ML estimates for real and hypothetical materials

When amorphous magnesium silicon oxynitride (Si/(Mg+Si) = 0.42, N/(N+O) = 0.1) is calculated with an ML model of a learned potential, the density is 2.8 g/cm³.
We ran an ML model of a learned potential on amorphous Sb0.35Ge0.31Te0.21S0.13 and found that its density is 5.3 g/cm³.
When amorphous S71Y29 oxide is calculated with an ML model of a learned potential, the density is 3.4 g/cm³.
When amorphous Sb0.36Te0.35Ge0.24Sn0.05 is calculated with an ML model of a learned potential, the density is 5.8 g/cm³.
We ran an ML model of a learned potential on amorphous Ga25Sb21Si10Se44 and found that its density is 4.7 g/cm³.
We ran an ML model of a learned potential on amorphous Te0.72S0.15Ga0.13 and found that its density is 5.3 g/cm³.
We ran an ML model of a learned potential on amorphous As0.3Se0.28Sb0.23Ge0.13Al0.06 and found that its density is 5.0 g/cm³.
When amorphous S0.65Se0.2Ge0.1Si0.05 is calculated with an ML model of a learned potential, the density is 2.5 g/cm³.